Estimated by a model fitted to DFT

crystal  theory  remark  result
monoclinic In6S7 (001) deposited on chalcopyrite AgAlTe2 (110)  estimated r2SCAN+rVV10  -  interface separation energy 0.4 J/m2
cubic RuAl (100) deposited on orthorhombic GeS (100)  estimated r2SCAN+rVV10  this method failed a lab check: work of separation  interface separation energy 3.5 J/m2
cubic ZrC (100) deposited on monoclinic MgWO4 (010)  estimated r2SCAN+rVV10  this method failed a lab check: work of separation  interface separation energy 1.4 J/m2
cubic BAs (110) deposited on A-type Nd2O3 (0001)  estimated r2SCAN+rVV10  -  interface separation energy 1.2 J/m2
cubic YPt3 (100) deposited on pyrite-type RuTe2 (100)  estimated r2SCAN+rVV10  this method failed a lab check: work of separation  interface separation energy 2.2 J/m2
cubic Ta3Al2C (100) deposited on cubic PbSe (100)  estimated r2SCAN+rVV10  this method failed a lab check: work of separation  interface separation energy 1.7 J/m2
Ba (110) deposited on MoN (10−10)  estimated r2SCAN+rVV10  this method has passed no lab check, and failed one on pairs that react  work of interfacial separation per unit area 1.9 J/m2
1T'-MoTe2 (001) deposited on cubic HfO2 (111)  estimated r2SCAN+rVV10  this method failed a lab check: work of separation  interface separation energy 0.4 J/m2
hexagonal Tm (10-11) deposited on AuCu3-type TmIn3 (110)  estimated r2SCAN+rVV10  -  interface separation energy 2.5 J/m2
Pm-3n Mo3Si(111) on P63/mmc Os(0001)  estimated r2SCAN+rVV10  -  interface separation energy 5.3 J/m2
R-3m TlSbTe2(01-12) on I4/mmm Pr2O2Te(101)  estimated r2SCAN+rVV10  -  interface separation energy 0.5 J/m2
cubic Mg2Ge (111) deposited on orthorhombic KCuO2 (010)  estimated r2SCAN+rVV10  -  interface separation energy 0.8 J/m2
orthorhombic InPO4 (011) deposited on tetragonal SnO (001)  estimated r2SCAN+rVV10  -  interface separation energy 0.7 J/m2
bcc K (110) deposited on orthorhombic SrZnO2 (001)  estimated r2SCAN+rVV10  this method failed a lab check: work of separation  interface separation energy 0.7 J/m2
cubic ScSb (100) deposited on rock-salt ErAs (100)  estimated r2SCAN+rVV10  -  interface separation energy 1.5 J/m2
I4/mcm Pt3Ge(112) on Fm-3m BaSe(100)  estimated r2SCAN+rVV10  this method failed a lab check: work of separation  interface separation energy 1.3 J/m2
trigonal PtS2 (0001) deposited on trigonal Ge2As2Te5 (0001)  estimated r2SCAN+rVV10  -  interface separation energy 0.3 J/m2
monoclinic InTaO4 (010) deposited on cubic TiCoSb (110)  estimated r2SCAN+rVV10  -  interface separation energy 1.6 J/m2
P42/mnm SnO2(100) on Pm-3m KMgF3(110)  estimated r2SCAN+rVV10  -  interface separation energy 1.5 J/m2
tetragonal TiAl (101) deposited on orthorhombic TiSi (110)  estimated r2SCAN+rVV10  -  interface separation energy 3 J/m2
L10 NbIr (101) deposited on orthorhombic CsCuO (110)  estimated r2SCAN+rVV10  this method failed a lab check: work of separation  interface separation energy 0.7 J/m2
rock-salt LaBi (100) deposited on spinel MgSc2S4 (100)  estimated r2SCAN+rVV10  this method failed a lab check: work of separation  interface separation energy 0.7 J/m2
tetragonal Ni2B (101) deposited on trigonal PtSe2 (0001)  estimated r2SCAN+rVV10  -  interface separation energy 1.7 J/m2
antiperovskite Ti3InN (100) deposited on rock-salt LiF (100)  estimated r2SCAN+rVV10  this method failed a lab check: work of separation  interface separation energy 0.4 J/m2